{"formula": "amorphous Hf31Si29Zr25Mg15 oxide", "xc": "ML-r2SCAN with HSE06's shift", "remark": "a learned potential made the glass; this method failed a lab check", "predicted optical gap E_opt from Tauc extrapolation [eV]": 5.57}
{"formula": "ordered SrNi2Ga1.5Al0.5", "sg": "P-3m1, No. 164", "xc": "ML-DFT-r2SCAN", "ħω_p [eV]": 4.52}
{"formula": "Cr3Ge/InP (100) interface", "xc": "ML-r2SCAN with HSE06 band edges", "remark": "this method failed a lab check", "electron barrier height [eV]": 0.38}
{"formula": "VPd2/3C-SiC (110) interface", "xc": "ML-r2SCAN with HSE06 band edges", "remark": "this method failed a lab check", "electron barrier height [eV]": 0.59}
{"formula": "periclase (MgO)", "case": "Li_Mg defect", "xc": "ML-DD-RSH-CAM", "remark": "further charges may be stable", "(0/1+) thermodynamic transition level above the valence band edge [eV]": 0.91}
{"formula": "2L-LiAlP2S6", "xc": "ML-r2SCAN+rVV10", "remark": "this method failed a lab check", "interlayer separation energy [J/m²]": 0.230}
{"formula": "Sr2CdTeO6", "sg": "P21/c, No. 14", "xc": "ML-DFT-r2SCAN", "static k value": 14.4}
{"formula": "Pd2PtBi4", "sg": "C2/m, No. 12", "case": "(1 1 0)-oriented surface", "xc": "ML-DFT-r2SCAN", "electron work function [eV]": 4.24}
{"formula": "amorphous Si70K24Al6 oxide", "xc": "ML-r2SCAN+rVV10", "remark": "a learned potential made the glass", "energy of formation [eV atom⁻¹]": -2.91}
{"formula": "IrPt6CuSi4", "sg": "P-42m, No. 111", "xc": "ML-DFT-r2SCAN", "ħω_p [eV]": 4.17}
{"formula": "Ge0.47Si0.09Te0.1S0.34 glass", "xc": "ML-r2SCAN+rVV10", "remark": "a learned potential made the glass", "density ρ [g/cm3]": 3.94}
{"formula": "amorphous Fe84B13C3", "xc": "ML-DFT-r2SCAN", "remark": "a learned potential made the glass", "energy of formation [eV atom⁻¹]": 0.09}